Rough figures, taken from calculations and perturbed at random.

Approximate DFT-HSE06 puts the segregation energy E$_{seg}$ from the Al$_{0.5}$Ga$_{0.5}$As interior for Se in place of As at the interface of Al0.5Ga0.5As on GaAs(001) (1.56×10¹⁴ per cm²) at about 0.01 eV.
For reference, the approximate DFT-r2SCAN segregation energy E$_{seg}$ from the Al$_{0.5}$Ga$_{0.5}$As interior for boron substituted for aluminum or gallium at the interface between Al$_{0.5}$Ga$_{0.5}$As and the GaAs(001) substrate (at a coverage of 1.56 × 10¹⁴ atoms cm⁻²) is -0.08 eV.
For Ge in place of Si at the interface of GaP on Si(001) (0.84×10¹⁴ per cm²), approximate DFT-r2SCAN gives the E$_{seg}$ (from bulk Si) as 0.0 eV.
System: C_Ge or C_Si at the Si$_{0.5}$Ge$_{0.5}$/Si(001) interface (at a coverage of 0.84 × 10¹⁴ atoms cm⁻²) (remark: the alloy is an ordered stand-in); functional: approximate DFT-r2SCAN; segregation energy E$_{seg}$ from the Si$_{0.5}$Ge$_{0.5}$ interior: -0.2 eV.
The approximate DFT-r2SCAN prediction for the segregation energy E$_{seg}$ from the Si$_{0.75}$Ge$_{0.25}$ interior of Mg_Ge or Mg_Si at the Si$_{0.75}$Ge$_{0.25}$/Si(001) interface (at a coverage of 0.84 × 10¹⁴ atoms cm⁻²) (remark: the alloy is an ordered stand-in) is 0.1 eV.
Question: For Zn_Ge or Zn_Si at the Si$_{0.75}$Ge$_{0.25}$/Si(110) interface (at a coverage of 1.19 × 10¹⁴ atoms cm⁻²) (remark: the alloy is an ordered stand-in), what is the segregation energy E$_{seg}$ from the Si$_{0.75}$Ge$_{0.25}$ interior in approximate DFT-HSE06? Answer: about -0.03 eV.
In approximate DFT-r2SCAN, the E$_{seg}$ (from bulk Si) associated with an interstitial F atom at the Si$_{0.5}$Ge$_{0.5}$-on-Si(001) interface (at a coverage of 0.84 × 10¹⁴ atoms cm⁻²) (remark: the alloy is an ordered stand-in) is about 0.09 eV.
For O as an interstitial at the interface of Si0.75Ge0.25 on Si(110) (1.19×10¹⁴ per cm²) (remark: the alloy is an ordered stand-in), we find the approximate DFT-HSE06 E$_{seg}$ (from bulk Si) to be -0.15 eV.
At the approximate DFT-r2SCAN level, the segregation energy E$_{seg}$ from the GaP interior for Br as an interstitial at the interface of GaP on Si(001) (1.69×10¹⁴ per cm²) is about -0.47 eV.
Our approximate DFT-HSE06 estimate of the segregation energy E$_{seg}$ from the GaAs interior for S in place of As at the interface of Al0.5Ga0.5As on GaAs(001) (1.56×10¹⁴ per cm²) is about -0.17 eV.
Turning to Cu as an interstitial at the interface of Si0.75Ge0.25 on Si(110) (1.19×10¹⁴ per cm²) (remark: the alloy is an ordered stand-in), the approximate DFT-HSE06 segregation energy E$_{seg}$ from the Si$_{0.75}$Ge$_{0.25}$ interior amounts to about -0.07 eV.
The approximate DFT-r2SCAN prediction for the segregation energy E$_{seg}$ from the InP interior of S in place of As or P at the interface of In0.5Ga0.5As on InP(001) (1.43×10¹⁴ per cm²) is -0.08 eV.
The approximate DFT-r2SCAN functional places the segregation energy E$_{seg}$ from the Al$_{0.5}$Ga$_{0.5}$As interior for interstitial F at the Al$_{0.5}$Ga$_{0.5}$As/GaAs(001) interface (at a coverage of 0.78 × 10¹⁴ atoms cm⁻²) at about 0.0 eV.
Going by approximate DFT-r2SCAN, the segregation energy E$_{seg}$ from the GaN interior for Sc in place of Al or Ga at the interface of AlN on GaN(0001) (2.85×10¹⁴ per cm²) should be -0.1 eV.
Property: segregation energy E$_{seg}$ from the In$_{0.25}$Ga$_{0.75}$N interior; system: boron substituted for gallium or indium at the interface between In$_{0.25}$Ga$_{0.75}$N and the GaN(0001) substrate (at a coverage of 2.85 × 10¹⁴ atoms cm⁻²); approximate DFT-r2SCAN value: -0.06 eV.
The approximate DFT-HSE06 number for the E$_{seg}$ (from bulk Si) of Pb in place of Ge or Si at the interface of Si0.5Ge0.5 on Si(001) (1.69×10¹⁴ per cm²) (remark: the alloy is an ordered stand-in) is -0.06 eV.
Entry for cadmium substituted for gallium or indium at the interface between In$_{0.25}$Ga$_{0.75}$As and the GaAs(001) substrate (at a coverage of 1.56 × 10¹⁴ atoms cm⁻²): approximate DFT-r2SCAN segregation energy E$_{seg}$ from the GaAs interior = -0.23 eV.
The predicted segregation energy E$_{seg}$ from the AlAs interior for Te replacing As at the interface between AlAs and the GaAs(001) substrate (at a coverage of 1.56 × 10¹⁴ atoms cm⁻²), using approximate DFT-r2SCAN, is about 0.0 eV.
